ML estimates for possibly hypothetical materials (not calculations)

Cs3Sb7O9Te3 [P6_3, No. 173] / ML-r²SCAN / shear modulus: 8.9 GPa
vanadium silver hydride (VAgH) [P4/nmm, No. 129] / ML-r²SCAN / shear modulus: 48.4 GPa
Ni3Ga2InSr2Te7 [Cmmm, No. 65] / ML-r²SCAN / shear modulus: 23.4 GPa
SnBeCu2TeSe3 [P1, No. 1] / ML-r2SCAN+rVV10 / shear modulus: 30.3 GPa
lithium zinc arsenide (Li6Zn3As4) [P3m1, No. 156] / ML-r²SCAN / shear modulus: 38.1 GPa
Ta4Rh5 [P3m1] / ML-r²SCAN / shear modulus: 70 GPa
scandium titanium tantalum nitride (Sc7Ti2TaN10) [P6_3/mmc, No. 194] / ML-r²SCAN / shear modulus: 183 GPa
La-Sc-Ag compound La4ScAg3 [Pmmm, No. 47] / ML-r²SCAN / shear modulus: 16.9 GPa
Ca3SiO [Pm-3m, No. 221] / ML-r²SCAN / shear modulus: 58 GPa
AsCrTaO6 [Cmm2, No. 35] / ML-r2SCAN+U / shear modulus: 122 GPa
Sr-Mg-Ga-Al compound Sr2MgGa3Al4 [P-4m2, No. 115] / ML-r²SCAN / shear modulus: 38.2 GPa
Ac-Zr-Rh compound AcZr4Rh6 [Cmcm, No. 63] / ML-r²SCAN / shear modulus: 38.7 GPa
Y-Mg-Zn-Ag compound YMgZn2Ag5 [P-42m, No. 111] / ML-r²SCAN / shear modulus: 21.7 GPa
NpLuPO [Pmc2_1, No. 26] / ML-r²SCAN / shear modulus: 52 GPa
N2Hg4Cd2In2TeS9 [C2, No. 5] / ML-r2SCAN+rVV10 / shear modulus: 14.4 GPa
La-Rh-Pd compound La4Rh2Pd5 [P2/m, No. 10] / ML-r²SCAN / shear modulus: 25.3 GPa